Within ML-r²SCAN+U shifted to the HSE06 gap, NiO8P2Ra2 (space group P21/c) is found to have a direct-transition absorption onset at α = 1 × 10⁴ cm⁻¹ of 5.57 eV.

orthorhombic CaB2O4(101) covered by β-Mg2V2O7(001) was studied in ML-r²SCAN+rVV10, where its shortest interatomic distance across the interface equals 1.89 Å.